ML-r2SCAN predicts that rhombohedral YMgNi3P4Pd4 (R3m) has a resistivity times mean free path along worst axis of 27.6 ×10⁻¹⁶ Ω m². ML-r2SCAN predicts that rhombohedral Nb7Pd6 (R-3m) has a states at the Fermi level of 0.88 per eV per atom. ML-r²SCAN+rVV10 predicts that copper germanide (100) on top of holmium oxide (110) has a shortest distance across of 1.95 Å. ML-r²SCAN+rVV10 gives platinum(001) bonded to tantalum hemicarbide (01−12) a spacing of 1.67 Å. ML-r2SCAN gives tetragonal CaPb2 (I4/mcm) a reflectance (550 nm) of 71.2 %. ML-r²SCAN shifted to the HSE06 gap gives orthorhombic Ba3Hf4Si2O15 (I222) an efficiency of an ideal solar cell 0.5 μm thick by direct absorption of 0.0 %. ML-r²SCAN+rVV10 gives monoclinic KNaBeS2 (C2/c) a distance to the next conduction band of 0.67 eV. ML-r2SCAN predicts that tetragonal Ti33Ge2Si13 (I422) has a reflectance (633 nm) of 52.6 %.